Calculated results with some random noise added

Within approximate HSE, the V(O)–V(O) pair in baddeleyite-type hafnium dioxide is found to have a complex binding energy (V(O)• + V(O)• ⇌ (V(O)-V(O))••, isolated defects minus complex) of -0.25 eV.

Within approximate HSE, the B(Ga)–Sn(Ga) pair in α-gallium(III) nitride is found to have a complex binding energy (neutral defects, isolated defects minus complex) of 0.02 eV.

Interstitial silicon diffusion in zinc-blende ZnTe (charge state +2) was studied in approximate r²SCAN, where its barrier to long-range migration in three dimensions equals 1.02 eV.

Within approximate HSE, the Sc(Hf)–Y(Hf) pair in HfZrO₄ (HZO) in No. 7 (ordered arrangement of the alloy atoms) (remark: the host may rearrange around Sc_Hf–Y_Hf(+2); the host may rearrange around Sc_Hf(+1); the host may rearrange around Y_Hf(+1)) is found to have a complex binding energy (Fermi level at the host's own trapped hole's level, isolated defects minus complex) of 0.38 eV.

The Be(In)–V(In) pair in cubic indium(III) phosphide in No. 216 was studied in approximate HSE (remark: Be_In–v_In can rearrange into a lower defect; v_In can rearrange into a lower defect), where its complex binding energy (Fermi energy at the conduction band edge, isolated defects minus complex) equals -0.48 eV.

The Ga(Ge)–V(Ge) pair in germanium-I was studied in approximate HSE, where its (−2/−3) level relative to the valence band maximum equals 0.6 eV.

Within approximate HSE, the C(O)–Hf(Al) pair in alpha-aluminium oxide is found to have a complex binding energy (C(O)× + Hf(Al)• ⇌ (C(O)-Hf(Al))•, isolated defects minus complex) of -0.06 eV.

Within approximate HSE, the Au(Si)–Oᵢ pair in diamond cubic silicon in No. 227 is found to have a (+1/0) level relative to the valence band maximum of 0.18 eV.

The C(Si)–C(Si) pair in 3C-silicon carbide was studied in approximate HSE, where its (+1/0) level relative to the valence band maximum equals 0.5 eV.

Within approximate HSE, Mg on B's site next to Si on B's site in BN in F-43m is found to have a complex binding energy (Mg(B)× + Si(B)• ⇌ (Mg(B)-Si(B))•, isolated defects minus complex) of 0.06 eV.

Within approximate HSE, the Na(Sr)–Hᵢ pair in antiferrodistortive strontium titanium oxide (remark: sensitive to the host's soft mode; the perfect host can distort, which the reference lacks) is found to have a complex binding energy (neutral defects, isolated defects minus complex) of 3.64 eV.

Within approximate r²SCAN, interstitial tin diffusion in rhombohedral lanthanum aluminum oxide (charge state +4) (remark: In r2SCAN a form with the displaced host atom further from the guest, or the host further rearranged, lies up to 0.5 eV below the lowest compact form) is found to have a barrier to long-range migration in three dimensions of 2.53 eV.

Vacancy-assisted diffusion of substitutional zinc on tantalum sites in rock-salt tantalum monocarbide was studied in approximate r²SCAN (remark: The lowest form has the vacancy as far from the guest as the definition allows, so they may repel, and be kept together only by the definition), where its barrier to long-range migration in three dimensions equals 5.01 eV.

Within approximate HSE, the Na(Zn)–S(O) pair in zincite (zinc(II) oxide) (remark: a level of Na_Zn may be missing) is found to have a complex binding energy (neutral defects, isolated defects minus complex) of 0.76 eV.

The Si(In)–Zn(In) pair in bixbyite indium sesquioxide was studied in approximate HSE (remark: the host may rearrange around Si_In–Zn_In(+2)), where its (+2/+1) level relative to the valence band maximum equals 0.34 eV.

Vacancy-assisted diffusion of substitutional yttrium on gallium sites in zinc-blende gallium(III) arsenide (charge state -3) was studied in approximate r²SCAN, where its barrier to long-range migration in three dimensions equals 2.47 eV.

Mg on Al's site next to S on N's site in wurtzite AlN in P63mc was studied in approximate HSE (remark: at or just beyond a band edge in HSE06), where its acceptor ionization energy (0/−1) equals 5.69 eV.

Within approximate r²SCAN, vacancy-assisted diffusion of substitutional magnesium on boron sites in zinc-blende boron arsenide (charge state -4) (remark: The guest and the vacancy have formal charges of one sign, so they may repel, and be kept together only by the definition; The r2SCAN search in 216 sites also met a path whose top is at only about 3.3 eV; The program warned of excitonic_instability at the lowest form or on the highest hop, so an electronic state may not be the lowest; At the highest saddle the closed shell isn't the lowest electronic state; In r2SCAN a state with 2 unpaired electrons is lower at the lowest form or the saddle, and no path was calculated in it) is found to have a barrier to long-range migration in three dimensions of 4.2 eV.

Within approximate HSE, the Si(Ga)–V(In) pair in InGaZnO₄ (IGZO) in No. 10 (ordered arrangement of the alloy atoms) (remark: Si_Ga–v_In(+1) can rearrange into a lower defect; the host may rearrange around Si_Ga–v_In(+1); Si_Ga–v_In can rearrange into a lower defect; the host may rearrange around v_In(0)) is found to have a complex binding energy (Si(Ga)• + V(In)× ⇌ (Si(Ga)-V(In))•, isolated defects minus complex) of 0.47 eV.

Within approximate r²SCAN, interstitial sodium diffusion in tetragonal zirconium oxide (charge state +1) (remark: With this defect the whole of the smaller supercell can distort from the tetragonal structure, and fall in r2SCAN by 0.2 eV; The lowest form's or the saddle's largest moves, in the smaller cell and then in HSE06, add up to over 0.8 Å, so HSE06's value is less sure) is found to have a barrier to long-range migration in three dimensions of 2.84 eV.

The Si(Y)–V(Y) pair in cubic yttrium(III) oxide in No. 206 was studied in approximate HSE (remark: Si_Y–v_Y(+2) can rearrange into a lower defect; the host may rearrange around Si_Y–v_Y(+2); a lower state of Si_Y–v_Y(+2) may be missing; the host may rearrange around v_Y(+1)), where its complex binding energy (Si(Y)• + V(Y)• ⇌ (Si(Y)-V(Y))••, isolated defects minus complex) equals 1.18 eV.

Interstitial tungsten diffusion in β-gallia (charge state +6) was studied in approximate r²SCAN (remark: r2SCAN's barrier changed by +0.30 eV from the smaller supercell to the larger, so it may not be converged in the cell's size; The r2SCAN search in 90 sites also met a path whose top is at only about 1.7 eV), where its migration energy (Em) parallel to [0 1 0] equals 2.3 eV.

Within approximate HSE, the Li(Zn)–Li(Zn) pair in zinc-blende ZnSe is found to have a complex binding energy (Li(Zn)′ + Li(Zn)′ + 2 h⁺ ⇌ (Li(Zn)-Li(Zn))×, isolated defects minus complex) of 0.58 eV.

Within approximate HSE, P on C's site next to interstitial C in C in Fd-3m is found to have a complex binding energy (P(C)• + Cᵢ• ⇌ (P(C)-Cᵢ)••, isolated defects minus complex) of 0.4 eV.

Within approximate r²SCAN, interstitial fluorine diffusion in rutile stannic oxide (charge state -1) is found to have a migration energy (Em) parallel to [0 0 1] of 0.02 eV.

Within approximate HSE, Zr on La's site next to interstitial O in hexagonal La2O3 in P-3m1 (remark: a level of Zr_La(0) may be missing) is found to have a complex binding energy (neutral defects, isolated defects minus complex) of 2.52 eV.

Within approximate HSE, the F(O)–F(O) pair in hafnon (hafnium orthosilicate) (remark: F_O–F_O(0) has rearranged away from the named sites; the host may rearrange around F_O–F_O(0)) is found to have a complex binding energy (neutral defects, isolated defects minus complex) of 2.28 eV.

Sn migration by the vacancy mechanism in Rh in Fm-3m (fcc, on Rh's site, paired with a vacancy of Rh) was studied in approximate r²SCAN, where its barrier to long-range migration in three dimensions equals 2.1 eV.

Within approximate HSE, the O(F)–Hᵢ pair in CaF₂ (calcium fluoride) in No. 225 is found to have a complex binding energy (O(F)′ + Hᵢ• ⇌ (O(F)-Hᵢ)×, isolated defects minus complex) of 3.02 eV.

Hᵢ in 2H-tungsten disulphide was studied in approximate HSE, where its acceptor ionization energy (0/−1) equals 1.94 eV.

Interstitial tin diffusion in bixbyite scandium(III) oxide (charge state 0) was studied in approximate HSE, where its barrier to long-range migration in three dimensions equals 2.63 eV.